Task: estimate the ML-DFT-r2SCAN result for ZrAgGe2Au (space group I-4).
Answer: resistivity at 300 K 44.6 μΩ cm

Q: What does ML-DFT-r2SCAN give for GaRh2 (space group P6_3/mmc)?
A: The resistivity at 300 K is 27.9 μΩ cm.

Task: estimate the ML-DFT-r2SCAN result for YbTi3BiAs (space group I-4m2).
Answer: resistivity at 300 K 82 μΩ cm

Task: estimate the ML-DFT-r2SCAN result for Ni3In (space group Pm-3m).
Answer: resistivity at 300 K 10.8 μΩ cm

Task: estimate the ML-DFT-r2SCAN result for Ti6CdF8N (space group I4/mcm).
Answer: resistivity at 300 K 103 μΩ cm

Task: estimate the ML-DFT-PBEsol result for Mg2Pd9Te (space group P4/mmm).
Answer: resistivity at 300 K 33.7 μΩ cm

Q: What does ML-DFT-r2SCAN give for La2Lu2Bi2P7Pd14 (space group P4/nmm)?
A: The resistivity at 300 K is 56 μΩ cm.

Task: estimate the ML-DFT-PBEsol result for ZrIr (space group Pnma).
Answer: resistivity at 300 K 33.4 μΩ cm

Task: estimate the ML-DFT-r2SCAN result for AuSnP2 (space group C2/m).
Answer: resistivity at 300 K 19.2 μΩ cm

Task: estimate the ML-DFT-r2SCAN result for MgCuGa2 (space group Cmcm).
Answer: resistivity at 300 K 8.7 μΩ cm

Q: What does ML-PBEsol + spin-orbit coupling give for TaIr2Te2 (space group Pbam)?
A: The resistivity at 300 K is 73 μΩ cm.

Task: estimate the ML-PBEsol + spin-orbit coupling result for SbRh4Se3 (space group R3).
Answer: resistivity at 300 K 98 μΩ cm

Q: What does ML-DFT-r2SCAN give for YFe2Si2 (space group I4/mmm)?
A: The resistivity at 300 K is 17.4 μΩ cm.

Task: estimate the ML-DFT-r2SCAN result for AlIn6B3S (space group R-3m).
Answer: resistivity at 300 K 35.1 μΩ cm

Q: What does ML-DFT-r2SCAN give for Ga2B (space group P-3m1)?
A: The resistivity at 300 K is 8.2 μΩ cm.

Task: estimate the ML-DFT-r2SCAN result for RhPt3Sb8 (space group P2/m).
Answer: resistivity at 300 K 22.5 μΩ cm

Task: estimate the ML-DFT-r2SCAN result for MgFeP (space group Pnma).
Answer: resistivity at 300 K 78 μΩ cm

Task: estimate the ML-DFT-r2SCAN result for Sc5Pt5Se7 (space group C2/m).
Answer: resistivity at 300 K 110 μΩ cm

Q: What does ML-DFT-r2SCAN give for La2Y3Hf6Sc4 (space group Pnma)?
A: The resistivity at 300 K is 178 μΩ cm.

Q: What does ML-DFT-r2SCAN give for HfAl4Zn19Ga3 (space group P-6m2)?
A: The resistivity at 300 K is 19.2 μΩ cm.

Task: estimate the ML-DFT-r2SCAN result for HfCu2P2 (space group P-3m1).
Answer: resistivity at 300 K 22.5 μΩ cm

Task: estimate the ML-DFT-r2SCAN result for Pr6HfZn6Fe3Rh4 (space group R3m).
Answer: resistivity at 300 K 136 μΩ cm

Task: estimate the ML-DFT-r2SCAN result for CsTl8I (space group R3m).
Answer: resistivity at 300 K 95 μΩ cm

Q: What does ML-DFT-r2SCAN give for Pd5AlP (space group P4/mmm)?
A: The resistivity at 300 K is 14.4 μΩ cm.

Q: What does ML-DFT-r2SCAN give for Y5SiO4 (space group I4/m)?
A: The resistivity at 300 K is 38.2 μΩ cm.

Q: What does ML-DFT-r2SCAN give for TmPdGa (space group P-62m)?
A: The resistivity at 300 K is 43.3 μΩ cm.

Task: estimate the ML-DFT-r2SCAN result for Pt2AgIn (space group P4/mmm).
Answer: resistivity at 300 K 5.5 μΩ cm

Q: What does ML-DFT-r2SCAN give for MgHfCoRh (space group F-43m)?
A: The resistivity at 300 K is 11.1 μΩ cm.

Task: estimate the ML-DFT-r2SCAN result for TaZn2 (space group P6_3/mmc).
Answer: resistivity at 300 K 36.5 μΩ cm

Task: estimate the ML-DFT-r2SCAN result for MgZnAl4 (space group Cmc2_1).
Answer: resistivity at 300 K 6.6 μΩ cm

Q: What does ML-DFT-r2SCAN give for Zr9Sc4Ta9Sn2C18 (space group Cm)?
A: The resistivity at 300 K is 40.5 μΩ cm.

Q: What does ML-DFT-PBEsol give for Fe3Ni2N (space group P4_132)?
A: The resistivity at 300 K is 64 μΩ cm.